Key facts about tetragonal ReB2Si2 (P4/mbm, No. 127)
• ML-estimated a lattice parameter: 0.454 nm